- Ni₃Cr₄Sr₃O₁₈ (space group P1̄): ML-r²SCAN+U elastic stiffness constant C33 121 GPa
- AgHo₃GeTe₇ (space group P6₃): ML-r2SCAN maximum effective transverse piezoelectric stress constant of a clamped thin film 1.23 C/m2
- PtCs₂H₆ (space group Fm3̄m), point defect Pt_Cs: ML-HSE06 (remark: further charges may be stable) transition level ε(0/-) measured down from the CBM 1.85 eV
- SnZn₂GeS₄ (space group Pmn2₁), temp. 300 K: ML-r2SCAN heat-capacity-weighted anharmonic phonon linewidth as a percentage of frequency 1.97
- PtY₂Ge (space group P2₁/m): ML-r2SCAN ε2^inter(5 eV) 9.2
- Ga₂Cr (space group Cmcm): ML-r²SCAN+rVV10 elastic modulus (E) 162 GPa
- Ag₂ThLi₄Cl₆O₄ (space group Cmc2₁): ML-r²SCAN+rVV10 hole mass parallel to the c-axis 5.0 mₑ
- Ce9Sc4Te6S2 (space group P-3m1): ML-HSE06 predicted Eg (with SOC) 0.01 eV
- Ru₂Mo₂NiCu (space group P1̄): ML-r2SCAN smallest eigenvalue of the unscreened plasma frequency tensor 3.30 eV
- GaCsP₂ (space group P4̄2₁m), temp. 300 K: ML-r²SCAN+rVV10 lattice thermal conductivity along the c axis 1.39 W m-1 K-1
- SnTeS (space group P63mc), at 300 K: ML-r²SCAN+rVV10 phonon frequency below which 50% of the heat is carried 40.6 1/cm
- Ca₅C₄S (space group Cm): ML-r2SCAN ρλ along the worst axis 150 ×10⁻¹⁶ Ω m²
- CaSn₂O₁₀P₂ (space group Fddd): ML-r2SCAN elastic stiffness constant C13 82 GPa
- Al₂AgCa₆ (space group Immm): ML-r2SCAN reflectivity for light of wavelength 450 nm 58.4 %
- Sn₂Sr₃O₇ (space group Cmmm): ML-r²SCAN+rVV10 shifted to the HSE06 gap direct optical absorption coefficient α at λ = 589 nm 0.0 per μm
- Ru₂Ba₃O₇ (space group I4/mmm), point defect V_O[0]: ML-r2SCAN change in total cell magnetization due to one vacancy 0.090 μ_B
- Sr₄Cu₆Si₃Tc₅Pd₄ (space group C2/m): ML-r2SCAN ratio of bulk to shear moduli (K/G) 2.35
- CdSrOTe (space group P6₃mc): ML-r²SCAN+rVV10 shifted to the HSE06 gap ordinary-ray index of refraction at a wavelength of 589 nm 2.64
- Zn₃RuCa₂ (space group R3̄m): ML-r2SCAN lowest free-carrier plasma energy 3.26 eV
- Bi₄Ag₃BaSr₂ (space group P4̄m2): ML-r²SCAN+rVV10 smallest eigenvalue of the unscreened plasma frequency tensor 0.36 eV
- Cu₁₂LaBaP₇ (space group Immm): ML-r2SCAN ratio of bulk to shear moduli (K/G) 2.18
- WMo₁₄Ga₄Lu₁₄ (space group Imma): ML-r2SCAN volume scaling exponent of the magnetic moment 4.91
- Pt₂VZrCa (space group Cmme): ML-r2SCAN elastic stiffness constant C13 87 GPa
- K3RbBe2Sn2 (space group Pm): ML-r2SCAN energy separation ΔE to the next valence band 0.379 eV